ML estimates (not simulated directly)

Crystal & Functional & Remark & Formation energy E$_f$ [eV atom⁻¹] \\
\hline
amorphous Si68Al32 oxynitride with 52% N & ML-r²SCAN+rVV10 & a learned potential made the glass & -1.97 \\
melt-quenched amorphous Fe–Ni–Nb–Mn (48 at.% Fe, 28 at.% Ni, 17 at.% Nb and 7 at.% Mn) & ML-r²SCAN & a learned potential made the glass & 0.07 \\